Values estimated by a neural network for possibly hypothetical materials (not first-principles results):

| compound | method | remark | formation energy [eV/atom] |
|---|---|---|---|
| a-Nb<sub>16</sub>Ge<sub>10.1</sub>Ti<sub>4.6</sub>O<sub>69.3</sub> | ML-r2SCAN+rVV10 | a learned potential made the glass | -2.55 |